Estimates for ideal, clean interfaces

According to ML-r2SCAN+rVV10, K(110) on Ti-ended Ti5Si3(10−11) (Mn5Si3 structure) (remark: this method has passed no lab check, and failed one on pairs that react) has a reversible work per unit area to separate the interface into two free surfaces of 0.91 J/m2. According to ML-r2SCAN+rVV10, orthorhombic ScGe(001) on wurtz-kesterite Ag₂ZnSiS₄(010) (remark: this method failed a lab check: work of separation) has a work per unit area to separate the interface into two free surfaces of 1 J/m2. According to ML-r2SCAN+rVV10, Fd-3m MgCu2(110) on P42/ncm AuBr(001) (remark: this method failed a lab check: work of separation) has a work per unit area to separate the interface into two free surfaces of 0.8 J/m2. At the ML-r2SCAN+rVV10 level, tetragonal Ba₃SiO₅(001) on rhombohedral KPrO₂(10-14) shows a work per unit area to separate the interface into two free surfaces of 0.87 J/m2. At the ML-r2SCAN+rVV10 level, P6/mmm ScB2(0001) on Fm-3m ZrO2(111) (remark: this method failed a lab check: work of separation) shows a work per unit area to separate the interface into two free surfaces of 2.09 J/m2. According to ML-r2SCAN+rVV10, P4/mbm YB4(110) on Pm-3m FeCo(110) has a work per unit area to separate the interface into two free surfaces of 3.94 J/m2. According to ML-r2SCAN+rVV10, tetragonal Nb₅Si₃(101) on tetragonal InBi(102) has a work per unit area to separate the interface into two free surfaces of 2.23 J/m2. At the ML-r2SCAN+rVV10 level, Fm-3m Co2FeSi(110) on P4mm BaTiO3(100) (remark: this method failed a lab check: work of separation) shows a work per unit area to separate the interface into two free surfaces of 1.89 J/m2.